## SiGe (Ge fraction 0.09375)/SiGe (Ge fraction 0.1875) on Ge(001)
ML-HSE06 + SOC results
remark: this method failed a lab check
electron barrier from the first layer into the second: 0.08 eV